Machine-learning estimates, not calculations

crystalline InGaZnO4, with Ga and Zn ordered in rows, nearest-neighbour configuration of the N_O substitutional defect and La substituting for In
functional: surrogate HSE06
remark: shallow levels aren't counted
transition level above valence band (+5/+4): 0.24 eV

2H-MoS2 in P63/mmc, Cl on S's site next to interstitial Li
functional: estimated HSE06
remark: shallow levels aren't counted
ε(+1/0) referenced to the valence band edge: 1.3 eV

α-quartz GeO2 in P3121, Y replacing a Ge atom next to interstitial Cu
functional: ML-HSE06
remark: shallow levels aren't counted
location of ε(+2/+1) above the valence band edge: 0.68 eV

wurtzite GaN, S at a site normally held by N adjacent to one Sb atom in place of a host Ga atom
functional: ML-estimated HSE06
remark: shallow levels aren't counted
+2/+1 ionization level above the VBM: 2.87 eV

m-HfO2, complex of an As_O substitution and an extra, interstitial nickel atom
functional: ML-estimated HSE06
remark: shallow levels aren't counted
+3/+2 charge-state transition energy above the VBM: 1.96 eV

4H-SiC, nitrogen atom at an interstitial site beside aluminum in place of one carbon atom
functional: ML-HSE06
remark: shallow levels aren't counted
E(+2/+1) − E_VBM: 0.98 eV

α-Al2O3 in R-3c, Ca_Al-Zn_Al pair
functional: ML-predicted HSE06
remark: shallow levels aren't counted
(+2/+1) level measured from the valence band maximum: 0.27 eV

wurtzite AlN, Y_Al-C_i pair
functional: ML-estimated HSE06
remark: shallow levels aren't counted
+1/0 level, VBM-referenced: 2.37 eV